The following values are all machine-learning estimates of the named functional's results, rather than calculations or measurements. Some random noise has been added.

For Pd (111) on Mo<sub>2</sub>C (101) (ζ-Fe2N structure) with 7.1e14 carbon atoms per square centimetre where the two meet (remark: not checked against measurements), estimated r2SCAN gives the work of adhesion (energy per area to part the interface into relaxed surfaces, leaving the impurity where the energy is lower) as about 1.95 J m-2.
Within estimated r2SCAN, the interfacial work of separation (both surfaces relaxed, impurity retained by the one that binds it more strongly) for the Na (110)/LaAlO<sub>3</sub> (10-10) (rhombohedral perovskite structure) stack with 4.3 atoms/nm² of oxygen between the layers (remark: not checked against measurements) comes to about 1.7 J m-2.
In the estimated r²SCAN+rVV10 description of an overlayer of Ag (111) on WSi<sub>2</sub> (001) (molybdenum disilicide structure) with a sheet density of 4.9e14 hydrogen atoms per cm² at the buried interface (remark: this method has passed no lab check, and failed one on pairs that react), the relaxed work of adhesion is 2.03 J m-2.
With the estimated r2SCAN functional, the relaxed separation work for Os (0001)/BeO (11-20) (wurtzite structure) with phosphorus at 6.2 atoms per nm² between film and substrate (remark: not checked against measurements) works out to 0.0 J m-2.
With the estimated r²SCAN+rVV10 functional, the work of separation (relaxed, with the impurity staying on whichever surface gives the lower energy) for the Mo (110)/W<sub>2</sub>C (111) (ζ-Fe2N structure) interface after the addition of oxygen impurities at 6.1e14 cm⁻² (remark: this method has passed no lab check, and failed one on pairs that react) works out to about 2.99 J m-2.
